Neural-network predictions for materials that may not exist.

compound	method	barrier height for holes going from the film to the substrate [eV]
Pnma MoO3(100) on F-43m InP(110)	ML-r²SCAN+rVV10 with HSE06 band edges	-2.5
cubic PbSe(111) on top of orthorhombic BiTaO₄(010)	ML-r²SCAN+rVV10 with HSE06 band edges	2.6
tetragonal GeO₂(100) on top of cubic Mg₂Si(111)	ML-r²SCAN+rVV10 with HSE06 band edges	-3.9
cubic HfO₂(111) on top of orthorhombic Ca₂SnO₄(010)	ML-r²SCAN+rVV10 with HSE06 band edges	0.1